Within ML-r2SCAN, hexagonal LaCu2Si (P63/mmc) is found to have an estimated bandgap energy of 0.0 eV.

the (0001) rhombohedral CuScI surface (R-3m) was studied in ML-r²SCAN+rVV10, where its E_surf equals 0.1 J/m2.

MoAl5 on Ge(110) was studied in ML-r2SCAN, where its interfacial energy per unit area (γ_int) equals 1.1 J/m2.

YAg/c-BN(001) was studied in ML-r²SCAN with HSE06 band edges (remark: this method failed a lab check), where its E_c − E_F at the interface equals 3.3 eV.

The point defect V_Sc[0] in orthorhombic BaPdScSe3 (Pnma) (scandium chemical potential at its upper limit) was studied in ML-r²SCAN+rVV10, where its E_form equals 6.1 eV.

Within ML-r²SCAN+rVV10 with HSE06 band edges, the Ir(110)/1L antimonene contact (remark: this method failed a lab check) is found to have an E_c − E_F at the interface of 1.0 eV.

Within ML-HSE06, monoclinic Ba2CaIn2As4 (C2/m) is found to have an optical permittivity ε_opt of 10.

Y3PdGa5 (P-62m) was studied in ML-r2SCAN, where its G-modulus equals 63 GPa.

the (131) orthorhombic PdAgZn14 surface (Cmmm) was studied in ML-r2SCAN, where its E_surf equals 0.9 J/m2.

Within ML-r²SCAN+rVV10, triclinic AuIn8Hg2MoTe12 (P1) is found to have a bulk modulus B of 32 GPa.

orthorhombic SrNi2Ti2O7 (Fmm2) was studied in ML-r²SCAN+U (remark: without LO-TO splitting), where its maximum zone-center phonon frequency (no LO-TO splitting) equals 776 cm-1.

amorphous Ta1O1.52N0.65 on Si was studied in ML-r²SCAN with hybrid band edges (remark: a learned potential made the glass; this method failed a lab check), where its electron injection barrier equals 0.2 eV.